Estimates, from a fitted model

For each compound: ML-estimated linear thermal expansion coefficient [10⁻⁶ K⁻¹]; ML-estimated atomic volume [Å³]; ML-estimated highest phonon frequency [cm⁻¹]
Tm0.75Zr0.25, 10.3 28 139
Pt2Cr, 9.8 14.4 209
Hf2BSe, 8.0 16.6 535
CRh3, 8.1 12.0 559
Al1.002Fe0.003H0.25Li0.75O2, 10.4 10.4 1488
WEu4O9, 9.0 13.7 762
Se0.96S0.04, 32.1 28 331
InSr2Na3F10, 23.5 14.2 499
NbTe0.4B1.59, 7.5 12.4 725
V3Au2, 10.3 15.0 303
LuSi2HO6, 7.0 11.4 1902
monoclinic In3Ba3N5 (C2/c, monoclinic), 10.6 19.3 591
B2RhSbS6, 13.6 19.3 874
CaZrSb2O6, 10.1 16.3 747
Al9Cu3Ge, 16.5 15.8 344
CuRh, 11.5 12.8 231
NaMnRhO4, 13.3 11.1 655
VCoO4, 9.1 11.3 919
Ta2Eu2K2O9, 9.4 14.5 789
CrNiCoPd, 13.6 12.5 266
K2MnSbRu2, 21.2 26 337
NaZn2AsPN5, 7.0 11.3 1045
MgAlSm, 13.6 24 283
Y1.4Lu0.6Co17Nb3.1, 10.0 13.2 310
Li2GePbN2O7, 23.4 12.5 1185
Al1.036Co0.916Pt0.0451Ni0.0009, 11.0 12.0 395
Li6K9Sb3As2, 31.4 31 415
AlAs2, 8.0 21 365
AgMn, 17.2 16.6 197
ZnPO3, 8.7 11.8 1083
MgS4Co2, 9.9 16.9 394
RbCICl4, 41.0 31 990